# Neural-network predictions (not first-principles results)

compound & symmetry & case & method & remark & (0/+) charge transition level above the VBM [eV] \\
\hline
MgHfN2 & I4_1/amd & S_N & ML-HSE06 & further charges may be stable & 1.78 \\
MgCN2 & R-3m & O_N & ML-r2SCAN with HSE06 band edges & further charges may be stable & 3.02 \\
Ga2Al2As2O9 & Pbam & Ge_As & ML-r2SCAN with HSE06 band edges & further charges may be stable & 1.20 \\
ordered Al0.5Ga0.5P & R3m & P_Ga & ML-HSE06 & further charges may be stable & 1.38 \\
zinc-blende LaN & - & La_N & ML-HSE06 & further charges may be stable & 1.77 \\
stannite CuZn2InSe4 & - & Sn_In & ML-r2SCAN with HSE06 band edges & further charges may be stable & 1.29 \\
SrLaCu2O10 & I4_1/a & Cr_La & ML-HSE06 & further charges may be stable & 0.64 \\
Tl2MgSiS4 & I-42m & Si_Mg & ML-r2SCAN with HSE06 band edges & further charges may be stable & 1.22 \\
CdIn2GeP4 & I-42m & Ge_In & ML-r2SCAN+rVV10 with HSE06 band edges & further charges may be stable & 1.48 \\
MgGe2S2 & P-3m1 & S on Mg's site & ML-HSE06 & further charges may be stable & 0.03 \\
Al2O3 & C2/m & Be_Al & ML-HSE06 & further charges may be stable & 0.08 \\
Zn7P10 & Fdd2 & O_P & ML-HSE06 & further charges may be stable & 1.64 \\
Ga2O3 & C2/m & F_O & ML-r2SCAN & further charges may be stable & 4.12 \\
TiO2 & I41/amd & F on O's site & ML-r2SCAN with HSE06 band edges & further charges may be stable & 3.67 \\
RuGa2 & Fddd & Be on Ga's site & ML-HSE06 & further charges may be stable & 0.01 \\
MgSiP2 & I-42d & Si_P & ML-HSE06 & further charges may be stable & 0.52 \\